| crystal | space group | functional | modulus of elasticity in shear [GPa] |
|---|---|---|---|
| SrAlIn2AgSb4 | P63/mmc | ML-GGA-PBEsol | 18.7 |
| La2Pt6As | C2/m | ML-r2SCAN meta-GGA | 47.1 |
| Ta8As2Ge7 | P4/mmm | ML-r2SCAN meta-GGA | 92 |
| La2CrAl3 | R-3m | ML-r2SCAN meta-GGA | 46.4 |
| Sc2ZrZn3 | C2/m | ML-r2SCAN meta-GGA | 44.6 |
| RhTi7(CrO3)16 | P-1 | ML-r2SCAN meta-GGA | 111 |
| La2CoAlO6 | Fm-3m | ML-r2SCAN+U | 133 |
| Ba3CaBi2S | I4/mmm | ML-r2SCAN+rVV10 | 19.5 |
| InGa3As3P | P-1 | ML-r2SCAN+rVV10 | 42.7 |
| In3SnO6 | R3 | ML-r2SCAN meta-GGA | 54 |
| LiNiInF6 | P42nm | ML-r2SCAN+U | 32.6 |
| Gd2LuTiO5N | Cmc21 | ML-r2SCAN meta-GGA | 62 |
| V2Te2O9 | Cc | ML-r2SCAN meta-GGA | 31.9 |
| Ta7Ru5 | P-3m1 | ML-r2SCAN meta-GGA | 83 |
| Sr2Sc4InGe13 | Cmmm | ML-r2SCAN+rVV10 | 43.7 |
| KRbTl2Ge2S6 | C2/m | ML-r2SCAN+rVV10 | 9.0 |